Machine-learning estimates for known or invented materials (not simulated directly).

When Y4Zr2Zn in R-3m, no. 166 is calculated with ML-r²SCAN, the interband ε2 (5 eV) is 4.90.

We ran ML-r²SCAN on CaCe3Ta4N8 in P-3m1, no. 164 and found that its interband ε2 (5 eV) is 6.06.